Machine-learning estimates, not calculations

* Pd₁₆S₇(110) (I4̄3m) on Ti₃Ge(110) (I4̄): ML-predicted r²SCAN+rVV10 work of separation 3.74 J/m²
* Pm-3m ScPd3(110) on P-6m2 TaN(10-10): ML-predicted r²SCAN+rVV10 work of separation 2.48 J/m²
* Ti₂InN(0001) (P6₃/mmc) on Pd₂Si(0001) (P6̄2m): ML-predicted r²SCAN+rVV10 work of separation 4.23 J/m²
* P4/mmm CoPt(101) on Pnma IrSi(011): ML-predicted r²SCAN+rVV10 work of separation 3.19 J/m²
* IrO₂(100) (P4₂/mnm) on RbCl(100) (Fm3̄m): ML-predicted r²SCAN+rVV10 (remark: this method failed a lab check: work of separation) work of separation 0.62 J/m²
* Y(0001)/W-terminated tungsten carbide-type WC(0001) stack: ML-predicted r²SCAN+rVV10 (remark: this method has passed no lab check, and failed one on pairs that react) work of separation 3.22 J/m²
* Ag(100) (Fm3̄m) on NdSb(100) (Fm3̄m): ML-predicted r²SCAN+rVV10 work of separation 1.3 J/m²
* Be(0001) (P6₃/mmc) on PbS(110) (Fm3̄m): ML-predicted r²SCAN+rVV10 (remark: this method failed a lab check: work of separation) work of separation 0.83 J/m²
* Ni(111) (Fm3̄m) on Nb₄O₅(201) (P4₂/nmc): ML-predicted r²SCAN+rVV10 work of separation 2.77 J/m²
* I4/mcm Ta2Si(211) on P213 CoSi(100): ML-predicted r²SCAN+rVV10 work of separation 3.88 J/m²
* NbP(103) (I4₁md) on ScVO₄(101) (I4₁/amd): ML-predicted r²SCAN+rVV10 (remark: this method failed a lab check: work of separation) work of separation 0.69 J/m²
* BaTiO₃(110) (P4mm) on TiS₃(001) (P2₁/m): ML-predicted r²SCAN+rVV10 work of separation 0.33 J/m²